Estimated by a model fitted to DFT

With ML-estimated r²SCAN+rVV10, we obtain for a Fm-3m Pd(100)/I4_1/amd Zr9S2(001) junction a work of separation of 5.03 J m-2. Calculations on a P-3m1 ZrTe2(0001)/R-3m KErTe2(0001) junction with ML-estimated r²SCAN+rVV10 (remark: this method failed a lab check: work of separation) yield a work of separation of 0.28 J m-2. With ML-estimated r²SCAN+rVV10, we obtain for a P6_3/mmc Ti(10-11)/Pm-3m TbHg(111) junction a work of separation of 2.98 J m-2. Calculations on C2/m NbAs2(10-1) on P43212 ZnP2(001) with ML-estimated r²SCAN+rVV10 (remark: this method failed a lab check: work of separation) yield a work of separation of 0.8 J m-2. With ML-estimated r²SCAN+rVV10, we obtain for Pm-3m CuAu3(100) on Pnnm In4Se3(010) (remark: this method failed a lab check: work of separation) a work of separation of 0.92 J m-2. With ML-estimated r²SCAN+rVV10, we obtain for a P4/mbm RbAlF4(001)/I-42m Zr3GeO8(001) junction a work of separation of 0.25 J m-2. Calculations on I4/mmm ZrAl3(101) on F-43m VFeSb(110) with ML-estimated r²SCAN+rVV10 (remark: this method failed a lab check: work of separation) yield a work of separation of 2.84 J m-2. With ML-estimated r²SCAN+rVV10, we obtain for the Fe(110)/Pd2Si(10−11) interface (remark: this method has passed no lab check, and failed one on pairs that react) a work of separation of 3.3 J m-2. With ML-estimated r²SCAN+rVV10, we obtain for a P2_1/m Ir4Si5(001)/P6_3mc CdS(11-20) junction (remark: this method failed a lab check: work of separation) a work of separation of 1.14 J m-2. With ML-estimated r²SCAN+rVV10, we obtain for Hf(0001) on HfC(110) (rock salt structure) (remark: this method has passed no lab check, and failed one on pairs that react) a work of separation of 4.74 J m-2. Calculations on the CuAu(101)/TiN(001) interface with ML-estimated r²SCAN+rVV10 (remark: this method has passed no lab check, and failed one on pairs that react) yield a work of separation of 1.63 J m-2. Calculations on an I4_1/amd Mo2N(001)/P4_2/mnm MnF2(100) junction with ML-estimated r²SCAN+rVV10 (remark: this method failed a lab check: work of separation) yield a work of separation of 1.24 J m-2. With ML-estimated r²SCAN+rVV10, we obtain for a P-3m1 CaZn2P2(0001)/F-43m ZnSe(111)A junction a work of separation of 0.86 J m-2. With ML-estimated r²SCAN+rVV10, we obtain for a P4/mmm TiAl(110)/Pna2_1 BiInO3(110) junction (remark: this method failed a lab check: work of separation) a work of separation of 1.85 J m-2. With ML-estimated r²SCAN+rVV10, we obtain for a R-3 SbI3(0001)/Cmcm La3TaO7(110) junction a work of separation of 0.42 J m-2. Calculations on a P-42_1c Pd4S(110)/Pnma IrGe(011) junction with ML-estimated r²SCAN+rVV10 yield a work of separation of 3.2 J m-2. Calculations on a R-3m LiRhO2(0001)/F-43m GaP(110) junction with ML-estimated r²SCAN+rVV10 yield a work of separation of 0.55 J m-2. With ML-estimated r²SCAN+rVV10, we obtain for an I4_1/a BaMoO4(112)/Fd-3m Si(100) junction a work of separation of 1 J m-2. With ML-estimated r²SCAN+rVV10, we obtain for Pnma GeS(100) on P4/nmm BaHBr(001) a work of separation of 0.25 J m-2. With ML-estimated r²SCAN+rVV10, we obtain for a P4/mmm CuAu(101)/Cmcm SnSe(111) junction (remark: this method failed a lab check: work of separation) a work of separation of 1.17 J m-2. With ML-estimated r²SCAN+rVV10, we obtain for a Cmcm ScGe2(010)/P-3m1 HfS2(0001) junction (remark: this method failed a lab check: work of separation) a work of separation of 1.45 J m-2. Calculations on an I4/mmm TiGa3(001)/Pnma PtGe(001) junction with ML-estimated r²SCAN+rVV10 yield a work of separation of 2.47 J m-2. With ML-estimated r²SCAN+rVV10, we obtain for a Pnma NiGe(001)/F-43m BN(100) junction (remark: this method failed a lab check: work of separation) a work of separation of 2.17 J m-2. Calculations on a Fm-3m RbCl(100)/P-31m SrSb2O6(10-12) junction with ML-estimated r²SCAN+rVV10 yield a work of separation of 0.48 J m-2. Calculations on an I4/mmm Mn2Au(103)/P4/mmm FePd(101) junction with ML-estimated r²SCAN+rVV10 yield a work of separation of 3.05 J m-2. Calculations on a Fm-3m Pb(111)/Fd-3m LaRh2(111) junction with ML-estimated r²SCAN+rVV10 yield a work of separation of 2.27 J m-2. Calculations on a R32 Ni3S2(10-11)/I4_1md NbP(001) junction with ML-estimated r²SCAN+rVV10 yield a work of separation of 3.23 J m-2. With ML-estimated r²SCAN+rVV10, we obtain for a P6/mmm BaAg5(11-21)/Fm-3m Pt(111) junction a work of separation of 2.89 J m-2. Calculations on a Fd-3m TiW(100) [bcc (100)]/P4/nmm ZrSiS(001) junction with ML-estimated r²SCAN+rVV10 yield a work of separation of 2.27 J m-2. Calculations on an I-42d CuAlTe2(001)/P3_121 Te(10-10) junction with ML-estimated r²SCAN+rVV10 yield a work of separation of 0.56 J m-2. Calculations on the In(101)/Sr-terminated SrZrO3(101) interface with ML-estimated r²SCAN+rVV10 (remark: this method failed a lab check: a work of adhesion's change between two substrates) yield a work of separation of 0.72 J m-2. Calculations on an Imm2 Cu2GeTe3(010)/P6_3/mmc Os(0001) junction with ML-estimated r²SCAN+rVV10 yield a work of separation of 2.23 J m-2.